Estimates, from a fitted model

In what follows, the ML-estimated average atomic volume of YRh3P is taken as 15.22 Å³.